Estimates, from a fitted model

For each compound: ML-estimated energy gap [eV]; ML-estimated shear modulus μ [GPa]; ML-estimated tensile modulus [GPa]; ML-estimated Debye temperature [K]
Zn4Te4SHg | 1.4 22.3 59 206
Sr4Pb3S9Cl2 | 1.8 20.4 51 215
KGaSn2S6 | 2.6 14.3 37 220
Ga2SnO4F2 | 4.4 73 190 498
GaTeC2H6Cl3 | 3.2 4.70 12 173
EuSi2Se2N2 | 2.4 37.4 90 312
ZnIn3AgS6 | 2.0 20.5 55 233
CoCr2Ga2PS9 | 1.4 27.3 69 301
LiSc(SeO3)2 | 5.5 24.6 62 351
MgSe2 | 2.5 31.1 78 300
K1.94Cs0.06TeI6 (P21/c, no. 14) | 1.4 6.0 16 113
Gd0.8Y0.2CoO2.968 | 1.6 100 250 501
InBi2S4H | 1.3 17.7 44 186
Si13I0.02Br1.98 | 1.4 38.1 90 421
Gd2.96Nd0.04Ga5O12 | 4.9 85 220 510
SmCoTe2 | 0.21 28.7 75 211
Sn4GeN4 | 1.4 49.1 120 338
CsNbSe4 | 1.4 8.8 22 143
Co2HgS4 | 0.8 39.3 100 291
BaAsS3 | 2.8 14.7 37 216
K2.97Cs0.03Ta3Si2O13 (P-62m, no. 189) | 4.4 67 170 447
Ce3C2Se2N5 (I4/mmm, no. 139) | 2.2 34.5 90 296
BFe3O9Te | 2.3 67 180 525
Sm2SeO6 | 4.5 53 140 392
RhSb5Te8 (P-42c, no. 112) | 0.23 19.6 52 171
Y2Br3N | 3.0 17.2 45 199
Mg0.7Zn0.3Se | 3.6 19.3 52 261
Ag2Ge2SbS7 | 2.1 14.1 36 205
Cu2NCl | 2.0 16.8 45 217
TaZn2P3 | 1.2 35.6 100 305
Rb4Sn(AsSe3)4 | 1.5 8.9 23 152
Hg(ScS2)2 | 1.7 26.3 70 255